formula, space group, case, theory, remark, result
LaIr5 on ZnO(0001), -, -, ML-r2SCAN with HSE06 band edges, this method failed a lab check, electron barrier -0.41 eV
fcc Cu(100) on a monoclinic YNbO4(010) substrate, -, -, ML-r2SCAN+rVV10 with HSE06 band edges, this method failed a lab check, electron barrier 0.64 eV
KRbSiTe2Se, No. 12, -, ML-r2SCAN+rVV10, -, hole mass 1.25 m_e
ScRhAl2, Cmcm, -, "ML-r2SCAN, quasi-harmonic to first order", -, mean linear thermal expansion at 300 K by r2SCAN 10.0 10⁻⁶/K
Ti2ScN2, No. 166, -, ML-r2SCAN meta-GGA, -, shear modulus 108 GPa
YAgIn2, No. 123, (001) facet, ML-r2SCAN meta-GGA, -, surface energy 1.03 J/m2
BiNb3O9, No. 11, -, ML-HSE06 hybrid DFT, -, estimated band gap 3.71 eV
RbNiPO4, No. 62, -, ML-r2SCAN meta-GGA, -, mean lattice thermal conductivity with one isotope of each element at 300 K by the Boltzmann equation in r2SCAN 2.27 W/(m K)
GaAlO3, No. 155, Mg substituting for Ga, ML-DD-RSH-CAM, further charges may be stable, transition level above valence band (+1/0) 1.41 eV
cubic GaSb(110)/TiO2(100) (P42/mnm) heterojunction, -, -, ML-r2SCAN+rVV10 with HSE06 band edges, -, valence offset (film less substrate) 3.01 eV
TiNiSi, No. 62, (110) facet, an ML model of the study of adsorption in HSE06+D4 (starting from r2SCAN's structures), -, adsorption energy of H by HSE06+D4 -1.14 eV
amorphous Sn57Zn32Hf11 oxide, -, -, ML-r2SCAN+rVV10, a learned potential made the glass, density 6.75 g/cm³